Compound; Symmetry; Theory; Elastic tensor component C33 [GPa]
Rh3CuGe4; Pm; ML-DFT-r2SCAN; 243
Cs3LaPt8; R3m; ML-DFT-r2SCAN; 151
ZrWBe2; Amm2; ML-DFT-r2SCAN; 279
Mg3Zn3B2P2Se14; P1; ML-DFT-r2SCAN; 66
SrGd5Y3O13; P-42m; ML-DFT-r2SCAN; 216
K2Ba3Ca5As4P4; P-62m; ML-r²SCAN+rVV10; 69
Hf3Ir2AuCo3; P-62m; ML-DFT-r2SCAN; 272
Ca2VIr3; P63/mmc; ML-DFT-r2SCAN; 273
Cd6In8Sn2Te5Se15; P21; ML-r²SCAN+rVV10; 47
Ba2CoRhN2; Cm; ML-DFT-r2SCAN; 126
SbVNi2; Pbcn; ML-DFT-r2SCAN; 222
Ba5FeS4; I4; ML-r²SCAN+rVV10; 81